Formula & Method & Remark & Work of separation [J/m²] \\
\hline
Im-3m Ta(110) on Pnma SrH2(100) & ML-r2SCAN+rVV10 & this method failed a lab check & 1.96 \\